ordered Li₂Mn₃Si₀.₇₅Ge₂.₂₅O₁₀ (F222, #22) by ML-r²SCAN+U => compression modulus 114 GPa
CaMgZn₂O₄ (R3̄m, #166) by ML-r2SCAN => compression modulus 145 GPa
EuAgRu (Imma, #74) by ML-r2SCAN => compression modulus 89 GPa
La₁₂YAl₃ (P4/mmm, #123) by ML-r2SCAN => compression modulus 34 GPa
Zr₂Sc₂TiMnAl₈ (Cmm2, #35) by ML-r2SCAN => compression modulus 101 GPa
MgCoF₆ (R3̄, #148) by ML-r²SCAN+U => compression modulus 41 GPa
Sr₂LuMn₂FeO₉ (P1, #1) by ML-r²SCAN+U => compression modulus 180 GPa
ScPt₂ (Fd3̄m, #227) by ML-r2SCAN => compression modulus 191 GPa